Estimates, from a fitted model

ML-estimated fundamental band gap [electron-volts]:
Ba2 O2 Pd3: 1.77
CeMnBi5O10: 1.95
Ge0.3Hf0.7O2: 5.64
SrP2Cl12: 4.48
Si0.99Ge0.01Ru: 0.26
CaAgSb0.96P0.04: 0.64
GeS0.08Se0.92: 1.21
Br6 Cs2 Se1 Sn1: 1.80